# Surrogate-model predictions for real and hypothetical materials

1. Nb₀.₅₁Te₀.₄₅Ta₀.₀₄O₂.₂₇₅ glass: ML-r²SCAN+rVV10 (remark: a learned potential made the glass) formation energy per atom -2.1 eV/atom